Values estimated by a neural network for materials that may not exist (not simulated directly):

With ML-r²SCAN, we obtain for AgHfO(AsO4) [C2/c] an estimated least direct gap of 2.53 eV.
With ML-HSE06, we obtain for Rb4PbP2S8 [Ibam] an estimated least direct gap of 3.43 eV.
Calculations on LuHfMoO5 [P2_1] with ML-r²SCAN yield an estimated least direct gap of 2.18 eV.
Calculations on Cs4Mg3ZnH12 [P-1] with ML-HSE06 yield an estimated least direct gap of 4.35 eV.
With ML-HSE06, we obtain for Cs2NaNbOF5 [I4mm] an estimated least direct gap of 3.02 eV.
With ML-HSE06, we obtain for Sr2Ni(SeO3)2Cl2 [P2_1/c] an estimated least direct gap of 5.07 eV.
Calculations on Co3Po2Br3 [P4/n] with ML-r2SCAN+rVV10 yield an estimated least direct gap of 0.84 eV.
With ML-HSE06, we obtain for Be2ZnPo3 [C222] an estimated least direct gap of 2.04 eV.
Calculations on ScBH11N2O2 [I-42d] with ML-HSE06 yield an estimated least direct gap of 5.29 eV.
With ML-HSE06, we obtain for C10H13ClO2 [P2_1] an estimated least direct gap of 4.92 eV.
Calculations on Pb8ThZr6TcO24 [R3] with ML-HSE06 yield an estimated least direct gap of 2.31 eV.
With ML-HSE06, we obtain for Hg3Ga2Se6 [R3] an estimated least direct gap of 1.15 eV.
With ML-HSE06, we obtain for C14H19IO4 [P21] an estimated least direct gap of 4.88 eV.
With ML-GW (G0W0@r2SCAN), we obtain for Ruddlesden-Popper Ba4Pb3O10 an estimated least direct gap of 2.01 eV.
With ML-HSE06, we obtain for YHCl2 [R3m] an estimated least direct gap of 5.42 eV.
With ML-HSE06, we obtain for Sr3NiSb2O9 [P6_3/mmc] an estimated least direct gap of 3.97 eV.
Calculations on ordered BeSe0.5S0.5 [P-42c] with ML-r²SCAN yield an estimated least direct gap of 3.21 eV.
With ML-HSE06, we obtain for RbTl4H5 [Immm] an estimated least direct gap of 1.93 eV.
Calculations on Si18H15F3O2S2 [C2/m] with ML-r2SCAN+rVV10 yield an estimated least direct gap of 2.08 eV.
With ML-r2SCAN+U+rVV10, we obtain for Ga(BF4)3 [P63/m] an estimated least direct gap of 7.24 eV.
With ML-HSE06, we obtain for LiPtSbS2 [Pca2_1] an estimated least direct gap of 1.58 eV.
With ML-PBE0, we obtain for Fr2LiCl3 [Pnma] an estimated least direct gap of 6.68 eV.
With ML-r²SCAN, we obtain for Mg3Mo2O8(OH)2 [P2_1/c] an estimated least direct gap of 4.43 eV.
With ML-r2SCAN+rVV10, we obtain for C26H20N6O12 [P-1] an estimated least direct gap of 2.32 eV.
Calculations on Mg5Mo2H12 [R-3m] with ML-HSE06 yield an estimated least direct gap of 1.73 eV.
Calculations on AgScSe2 [P2_12_12_1] with ML-r²SCAN yield an estimated least direct gap of 1.23 eV.
With ML-r2SCAN+U, we obtain for NaFeCr4O8 [F-43m] an estimated least direct gap of 1.78 eV.
With ML-r²SCAN, we obtain for Mg3W2O8(OH)2 [P2_1/c] an estimated least direct gap of 4.76 eV.
Calculations on CaTi3Co4O11 [C2/m] with ML-HSE06 yield an estimated least direct gap of 3.23 eV.
With ML-HSE06, we obtain for Tl2Cu2USe4 [C2/m] an estimated least direct gap of 1.70 eV.
Calculations on SrTbMn2O5 [P4/nmm] with ML-HSE06 (remark: 4f levels left out) yield an estimated least direct gap of 1.41 eV.
Calculations on AgPdTaO4 [P4_122] with ML-r2SCAN+U yield an estimated least direct gap of 1.50 eV.